# Predictions of a model fitted to DFT for possibly hypothetical materials

Crystal; Space group; Case; Theory; Remark; Result
(011) Pt4AgHg3 surface; Cmmm, no. 65; -; ML-r2SCAN; -; work function 4.77 eV
Mg3ZnO4; P4/mmm; N on O's site; ML-r2SCAN with HSE06 band edges; further charges may be stable; transition level above valence band (+1/0) 0.78 eV
La2Se3; Fddd; (100) surface; ML-r2SCAN+rVV10; -; surface energy 0.52 J/m²
(110) Y4RhGa3 surface; P4/mmm, no. 123; -; ML-r2SCAN; -; work function 3.51 eV
Ti2I3Cl3; Pm; -; ML-r2SCAN+U+rVV10; -; mean electron mass 8.5 electron masses
Mn2GaSnRh4; Pnnm, no. 58; -; ML-r2SCAN; -; estimated band gap 0.00 eV
Nb9Te91 glass; -; -; ML-r2SCAN; a learned potential made the glass; static dielectric constant 36.2
interface of AlGaP (Al fraction 0.6875) with GaAsSb (Sb fraction 0.25), coherently strained to (001)-oriented GaAs; -; -; ML-HSE06+SOC; this method failed a lab check; electron barrier from the first layer into the second 0.23 eV